| Crystal | Functional | Remark | Density [g/cm³] |
|---|---|---|---|
| Zn34.9Ga9.3Sn2.3O53.5 glass | ML-r²SCAN+rVV10 | a learned potential made the glass | 5.54 |
| non-crystalline Co5Fe3P2 | ML-r2SCAN | a learned potential made the glass | 7.75 |